ML-r2SCAN predicts that tetragonal BeLa$_{2}$O$_{7}$Sc$_{2}$ (P4$_{2}$/mnm, no. 136) has a hole mass of 2.69 m_e.
ML-r2SCAN gives monoclinic Ga$_{2}$Na$_{3}$O$_{6}$Y (P2$_{1}$/c, no. 14) a hole mass of 5.4 m_e.